Compound; Space group; Case; Theory; Remark; Result
GeSiS glass (atomic ratio Ge:Si:S = 47:9:44); -; -; ML-r2SCAN+D3; a learned potential made the glass; ΔE_form -0.19 eV/atom
GaAg4Y; Cmmm; -; ML-r²SCAN; -; G 33.2 GPa
Cr4AlScRb2O16; C2; -; ML-r2SCAN+U, with HSE06's ε∞; -; ε(0) 7.5
monoclinic SrBi2O4(100)/rhombohedral NaBiO3(0001) heterointerface; -; -; ML-r2SCAN+rVV10 with HSE06 band edges; -; band offset VBM(SrBi2O4) − VBM(NaBiO3) 1.58 eV
CrFeScCaO6; Pc; -; ML-r2SCAN+U and HSE06; -; ε(0) 35.3
CuCo3Er2; R3; -; ML-r²SCAN; -; ρ(300 K) 50 micro-ohm cm
a-HfO2 with a Co metal gate, with 2 interfacial O atoms per nm²; -; -; ML-r²SCAN; a learned potential made the glass; W_sep (unrelaxed) 2.36 J/m2
interface of NaSbO3 with LaxY1−xScO3 (x = 0.5) (substrate: KTaO3(001)); -; -; an ML model of a dielectric-dependent hybrid+SOC; this method failed a lab check; band offset VBM(NaSbO3) − VBM(La0.5Y0.5ScO3) -0.64 eV
MgIrCu3; C2/m; -; ML-r²SCAN; -; G 55 GPa
a-HfO2 with an Ir3Hf metal gate; -; -; ML-r²SCAN; "a learned potential made the glass; this method failed a lab check"; effective metal work function 4.30 eV
La–Bi–Si–Ca–O glass (20.9 at.% La, 9.1 at.% Bi, 5.9 at.% Si, 3.6 at.% Ca and 60.5 at.% O); -; -; ML-r2SCAN+rVV10; a learned potential made the glass; elastic modulus 65 GPa
Ta5Y5Sb4Te9; P-62m; (10-11) surface plane; ML-r2SCAN+rVV10; -; γ_surf 0.93 J/m2
Pa2Bi4O11; P-1; Pa vacancy; ML-HSE; further charges may be stable; ε(-/0) − Ev 0.90 eV
Ca2Na4SiP4; Cc; -; ML-r²SCAN; -; K0 40.0 GPa
Sn4Co3; C2/m; -; ML-r²SCAN; -; ρ(300 K) 43.3 micro-ohm cm
Ca4Sc2Si2NiPt7; Pm; -; ML-r²SCAN; -; estimated Eg 0.00 eV
Tb3Co2Ge4; C2/m; -; ML-r²SCAN; -; ħω_p 2.12 eV
Rh3Er2Ge; R-3m; (10-17) surface plane; ML-r²SCAN; -; vacuum work function 3.62 eV
WCu2S4; I-42m; F at the S position; ML-r2SCAN+rVV10 with HSE06 band edges; further charges may be stable; ε(-/0) − Ev 2.27 eV
ZrNi3/Ga2AsSb(110) interface; -; -; ML-r²SCAN; -; specific interfacial energy 0.69 J/m2
In2Te3Se3S2; P3m1; -; ML-r2SCAN+rVV10; without LO-TO splitting; maximum zone-center phonon frequency (no LO-TO splitting) 289 1/cm
ZnRb4As2; R-3m; Rb antisite on the Zn site; ML-DD-RSH-CAM; further charges may be stable; ε(0/+) − Ev 1.70 eV
Sn3S; R-3m; -; ML-r2SCAN+rVV10; -; K0 49.5 GPa
Ba3BO3As; P63/mmc; interstitial H atom, growth conditions most conducive to defect formation; ML-r2SCAN with HSE06 band edges; further charges may be stable; formation energy for EF in the middle of the band gap 1.10 eV
Ga2CuSe3S; P1; neutral S vacancy, μ_S at the S-rich limit; ML-r²SCAN; -; defect formation energy 1.71 eV
NaAg7Ta8O24; Pm; -; ML-r²SCAN; without LO-TO splitting; maximum zone-center phonon frequency (no LO-TO splitting) 933 1/cm
FeNi7Bi3B3P8O38; R3m; -; ML-r2SCAN+U; -; effective mass of a hole (m*h) 11.1 m0
ScIr/AlN(000-1) interface; -; -; ML-r2SCAN with HSE06 band edges; this method failed a lab check; ΦBn 2.64 eV
Ti7V12Te2Mo6Ir; P-62m; -; ML-r²SCAN; -; ħω_p 2.31 eV
Pnnm CuSe2(010) on P3m1 CuScS2(11-20); -; -; ML-r2SCAN+rVV10 with HSE06 band edges; this method failed a lab check; ΦBn 1.41 eV
bilayer Ba2CuS2I2; -; -; ML-r2SCAN+rVV10; this method failed a lab check; interlayer separation energy 0.262 J/m2
TiAlMg30O32; P4/mmm; -; ML-r2SCAN+U; -; effective mass of a hole (m*h) 26.5 m0